bilayer CoS by ML-r2SCAN+rVV10 (remark: this method failed a lab check) => work of separation 0.412 J/m²
bilayer NaTi2O4(OH) by ML-r2SCAN+rVV10 (remark: this method failed a lab check) => work of separation 0.502 J/m²
bilayer Zr2PS2 by ML-r2SCAN+rVV10 (remark: this method failed a lab check) => work of separation 0.327 J/m²
bilayer InOCl by ML-r2SCAN+rVV10 (remark: this method failed a lab check) => work of separation 0.211 J/m²
BL YGaBr by ML-r2SCAN+rVV10 (remark: this method failed a lab check) => work of separation 0.238 J/m²
bilayer CaBr2 by ML-r2SCAN+rVV10 (remark: this method failed a lab check) => work of separation 0.173 J/m²
bilayer HfS$_2$ (space group 160) by ML-r2SCAN+rVV10 (remark: this method failed a lab check) => work of separation 0.273 J/m²
BL Sb$_2$TeSe$_2$ by ML-r2SCAN+rVV10 (remark: this method failed a lab check) => work of separation 0.311 J/m²
bilayer GaGeSe by ML-r2SCAN+rVV10 (remark: this method failed a lab check) => work of separation 0.251 J/m²
bilayer MgAsSe3 by ML-r2SCAN+rVV10 (remark: this method failed a lab check) => work of separation 0.242 J/m²
bilayer Ta3MoSe8 by ML-r2SCAN+rVV10 (remark: this method failed a lab check) => work of separation 0.364 J/m²
bilayer TaPtSe5 by ML-r2SCAN+rVV10 (remark: this method failed a lab check) => work of separation 0.352 J/m²
BL TaCrS$_4$ by ML-r2SCAN+rVV10 (remark: this method failed a lab check) => work of separation 0.324 J/m²
bilayer NiBr2 by ML-r2SCAN+rVV10 (remark: this method failed a lab check) => work of separation 0.220 J/m²
BL V$_3$Cl$_8$ by ML-r2SCAN+rVV10 (remark: this method failed a lab check) => work of separation 0.217 J/m²
BL SrHBr by ML-r2SCAN+rVV10 (remark: this method failed a lab check) => work of separation 0.320 J/m²
BL AlIO$_3$ by ML-r2SCAN+rVV10 (remark: this method failed a lab check) => work of separation 0.445 J/m²
BL TiSiTe by ML-r2SCAN+rVV10 (remark: this method failed a lab check) => work of separation 0.459 J/m²
BL SnBi$_2$Se$_4$ by ML-r2SCAN+rVV10 (remark: this method failed a lab check) => work of separation 0.297 J/m²
BL NaNiPO$_3$F(OH) by ML-r2SCAN+rVV10 (remark: this method failed a lab check) => work of separation 0.560 J/m²
BL NbGeTe$_4$ by ML-r2SCAN+rVV10 (remark: this method failed a lab check) => work of separation 0.350 J/m²
BL AcP$_3$ by ML-r2SCAN+rVV10 (remark: this method failed a lab check) => work of separation 0.343 J/m²
BL TaAu$_2$Te$_3$ by ML-r2SCAN+rVV10 (remark: this method failed a lab check) => work of separation 0.366 J/m²
bilayer LaHBr2 by ML-r2SCAN+rVV10 (remark: this method failed a lab check) => work of separation 0.212 J/m²
BL ReAg$_2$Br$_6$ by ML-r2SCAN+rVV10 (remark: this method failed a lab check) => work of separation 0.241 J/m²
BL Mg$_2$Al$_2$Se$_5$ by ML-r2SCAN+rVV10 (remark: this method failed a lab check) => work of separation 0.239 J/m²
BL TlCl$_3$ by ML-r2SCAN+rVV10 (remark: this method failed a lab check) => work of separation 0.220 J/m²
BL InCu$_2$S$_4$ by ML-r2SCAN+rVV10 (remark: this method failed a lab check) => work of separation 0.411 J/m²
BL In$_2$S$_5$ by ML-r2SCAN+rVV10 (remark: this method failed a lab check) => work of separation 0.380 J/m²
bilayer Sr2CoO2Br2 by ML-r2SCAN+rVV10 (remark: this method failed a lab check) => work of separation 0.334 J/m²
bilayer BiCl3 (group 12) by ML-r2SCAN+rVV10 (remark: this method failed a lab check) => work of separation 0.192 J/m²
BL Nb$_2$MnS$_6$ by ML-r2SCAN+rVV10 (remark: this method failed a lab check) => work of separation 0.343 J/m²